Rough figures, taken from calculations and perturbed at random.

Applied to In migration by the vacancy mechanism in Co (P63/mmc, hcp, on Co's site, paired with a vacancy of Co), approximate DFT-r2SCAN gives the E_mig for 3D diffusion as 0.8 eV.
The approximate r2SCAN+rVV10 with HSE06 band edges prediction for the ΔEc (PtTeS relative to WS2) of a bilayer with PtTeS on top of WS2 is -1.4 eV.
Approximate DFT-r2SCAN predicts the complex binding energy (energy cost of separating the pair) for (Se_Si–O_i)⁺² formed from Se_Si⁺² + O_i⁰ for an oxygen–selenium defect pair (O_i–Se_Si) in c-elemental silicon to be about 0.5 eV.
The value we adopt for the approximate DFT-HSE06 complex binding energy (energy cost of separating the pair) for Fermi level in the middle of the gap of a scandium–calcium defect pair (Sc_Al–Ca_Al) in wurtzite aluminium nitride is 0.05 eV.
Approximate PBE0 predicts the (0/-2) level relative to the valence band maximum for an yttrium–indium defect pair (Y_Hf–In_Hf) in m-hafnium(IV) oxide (remark: the host may rearrange around In_Hf–Y_Hf(0)) to be about 1.6 eV.
For a phosphorus–carbon defect pair (P_Si–C_N) in sinoite (disilicon dinitride oxide), approximate DFT-HSE06 gives the complex binding energy (energy cost of separating the pair) for neutral defects as about 4.5 eV.
Entry for a Sc3In/c-BN(110) Schottky contact (remark: this method failed its lab check): approximate r2SCAN with HSE06 band edges hole injection barrier = 3.0 eV.
We consider a Sm/InGaP2(110) Schottky contact (remark: this method failed a lab check: a barrier's change between two contacts on one III–V crystal; this method failed a lab check: a barrier's change between two nitrides or other such compounds on Si or Ge; 4f levels left out), for which the approximate r2SCAN with HSE06 band edges electron injection barrier is 1.03 eV.
The complex binding energy (energy cost of separating the pair) for Fermi level at the conduction band minimum for a gallium–aluminum defect pair (Ga_Hf–Al_Zr) in ordered Hf0.5Zr0.5O2 (Pc, ordered alloy structure) (remark: some electrons of Al_Zr–Ga_Hf(-4) may be the host's own; the host may rearrange around Al_Zr–Ga_Hf(-4); some electrons of Ga_Hf(-3) may be the host's own; the host may rearrange around Ga_Hf(-3)), according to approximate DFT-HSE06, is -0.29 eV.
We report the approximate DFT-r2SCAN grain-boundary segregation free energy ΔG_seg for Zn in W at 750 K as about -0.9 eV.
Within the approximate DFT-r2SCAN approximation, the unrelaxed work of adhesion for a largely disordered Ca gate electrode on ZrO2, with 2 interfacial O atoms per nm² (remark: a learned potential made the glass) takes the value about 4.76 J/m2.
For S replacing Ge or Si at the interface between Si0.5Ge0.5 and the Si(110) substrate (incorporated dose: 1.19x10^14 at/cm2) (remark: the alloy is an ordered stand-in), we find the approximate DFT-r2SCAN relative energy when substituting for Si in the bulk-like region of Si (main interface site = 0) to be 0.01 eV.
The value we adopt for the approximate DFT-HSE06 complex binding energy (energy cost of separating the pair) for neutral defects of a tantalum–fluorine defect pair (Ta_Sn–F_O) in rutile tin(IV) oxide is -0.39 eV.
Next is P4/nmm SnO(001) covered by Fm-3m Ni(100) (remark: this method failed a lab check: a barrier's change between two metals on one substrate), where approximate r2SCAN+rVV10 with HSE06 band edges puts the hole injection barrier at about 0.50 eV.
Modelling the Si/amorphous Ti0.50Si0.50 interface (sample 26) with S in place of Si at site 2 of layer 2 (neighboring atoms: 1 Ti and 4 Si) with approximate r2SCAN (VASP, relaxed), one finds that the dopant segregation energy referenced to the bulk is -1.01 eV.
Using approximate HSE06+SOC, we find that the ΔEc (Si0.84375Ge0.15625 relative to Si0.65625Ge0.34375) for Si0.65625Ge0.34375/Si0.84375Ge0.15625 on Si(001) is about 0.0 eV.
